Estimates for ideal, clean interfaces

HfIr3(111) [Pm-3m] grown on Ag(111) [Fm-3m]
functional: ML-estimated r2SCAN+rVV10
work of separation: 3.36 J/m²

Ti9Se2(010) [Pbam] grown on KCl(100) [Fm-3m]
functional: ML-estimated r2SCAN+rVV10
remark: this method failed a lab check: work of separation
work of separation: 0.44 J/m²

InTaO4(110) [P2/c] grown on Cu2SiS3(010) [Cc]
functional: ML-estimated r2SCAN+rVV10
work of separation: 1.3 J/m²

NbRu(101) [P4/mmm] grown on Cr3C2(101) [Pnma]
functional: ML-estimated r2SCAN+rVV10
work of separation: 4.91 J/m²

Ca3BiN(100) [Pm-3m] grown on AlF3(01-12) [R-3c]
functional: ML-estimated r2SCAN+rVV10
work of separation: 1.51 J/m²

NbIr3(100) [Pm-3m] grown on TiSi2(001) [Cmcm]
functional: ML-estimated r2SCAN+rVV10
work of separation: 4.99 J/m²

Im-3m W(111) on Pm-3m Ba3SnO(111)
functional: ML-estimated r2SCAN+rVV10
work of separation: 2.26 J/m²

SiTe2(0001) [P-3m1] grown on PbTe(100) [Fm-3m]
functional: ML-estimated r2SCAN+rVV10
remark: this method failed a lab check: work of separation
work of separation: 0.38 J/m²

W2B(101) with a Sr(001) overlayer
functional: ML-estimated r2SCAN+rVV10
remark: this method has passed no lab check, and failed one on pairs that react
work of separation: 2.19 J/m²

Hf2S(0001) [P63/mmc] grown on RuAs2(101) [Pnnm]
functional: ML-estimated r2SCAN+rVV10
remark: this method failed a lab check: work of separation
work of separation: 4.07 J/m²

Sc5Si3(10-10) [P63/mcm] grown on KNbO3(010) [Amm2]
functional: ML-estimated r2SCAN+rVV10
remark: this method failed a lab check: work of separation
work of separation: 2.34 J/m²

DyH2(110) [Fm-3m] grown on Bi12SiO20(110) [I23]
functional: ML-estimated r2SCAN+rVV10
remark: this method failed a lab check: work of separation
work of separation: 1.8 J/m²

AgCuS(010) [Cmcm] grown on CaS(100) [Fm-3m]
functional: ML-estimated r2SCAN+rVV10
work of separation: 0.38 J/m²

Pm-3m ScAl3(110) on P63/mmc InGaO3(11-20)
functional: ML-estimated r2SCAN+rVV10
remark: this method failed a lab check: work of separation
work of separation: 2.67 J/m²

Fm-3m Ir2P(111) on Fm-3m SrF2(111)
functional: ML-estimated r2SCAN+rVV10
remark: this method failed a lab check: work of separation
work of separation: 0.49 J/m²

Pm-3m LaSn3(110) on Fd-3m Ge(110)
functional: ML-estimated r2SCAN+rVV10
remark: this method failed a lab check: work of separation
work of separation: 1.58 J/m²

YbPd(110) [Pm-3m] grown on CoPt(100) [P4/mmm]
functional: ML-estimated r2SCAN+rVV10
work of separation: 2.99 J/m²

Pb2ZrTiO6(100) [I4mm] [perovskite (110)] grown on CaS(100) [Fm-3m]
functional: ML-estimated r2SCAN+rVV10
work of separation: 1.01 J/m²

Re(10-10) [P63/mmc] grown on FeAl6(111) [Cmcm]
functional: ML-estimated r2SCAN+rVV10
work of separation: 4.1 J/m²

Imma BaAg2(112) on Pm-3m HoTl(110)
functional: ML-estimated r2SCAN+rVV10
work of separation: 1.57 J/m²

Y2SiO5(−111) with a CoAl(110) overlayer
functional: ML-estimated r2SCAN+rVV10
remark: this method failed a lab check: a work of adhesion's change between two substrates
work of separation: 1.12 J/m²

P4/nmm HfSiS(001) on P63mc CuI(10-10)
functional: ML-estimated r2SCAN+rVV10
remark: this method failed a lab check: work of separation
work of separation: 0.37 J/m²

TiAl(101) [P4/mmm] grown on IrGe(011) [Pnma]
functional: ML-estimated r2SCAN+rVV10
work of separation: 3.25 J/m²

CaSnO3(0001) [R-3] grown on PtF4(100) [Fdd2]
functional: ML-estimated r2SCAN+rVV10
work of separation: 1.13 J/m²

Rb2S(110) [Fm-3m] grown on AlAs(110) [F-43m]
functional: ML-estimated r2SCAN+rVV10
work of separation: 0.86 J/m²

Mo2C(101) [Pbcn] grown on MnO2(110) [P42/mnm]
functional: ML-estimated r2SCAN+rVV10
remark: this method failed a lab check: work of separation
work of separation: 2.65 J/m²

Ag2BaS2(0001) [P-3m1] grown on CdP2(100) [Pna21]
functional: ML-estimated r2SCAN+rVV10
work of separation: 0.77 J/m²

CuCl(111)A [F-43m] grown on Li3P(0001) [P63/mmc]
functional: ML-estimated r2SCAN+rVV10
work of separation: 0.92 J/m²

P6/mmm BaAg5(0001) on P63mc PbI2(0001) [4H polytype]
functional: ML-estimated r2SCAN+rVV10
remark: this method failed a lab check: work of separation
work of separation: 0.41 J/m²

Nb(100) [Im-3m] grown on K2PtCl4(001) [P4/mmm]
functional: ML-estimated r2SCAN+rVV10
remark: this method failed a lab check: work of separation
work of separation: 2.15 J/m²

Si-terminated W5Si3(110) with a Pt(001) overlayer
functional: ML-estimated r2SCAN+rVV10
remark: this method has passed no lab check, and failed one on pairs that react
work of separation: 4.4 J/m²

Pt(110) [Fm-3m] grown on Ga2Te5(121) [I4/m]
functional: ML-estimated r2SCAN+rVV10
remark: this method failed a lab check: work of separation
work of separation: 2.65 J/m²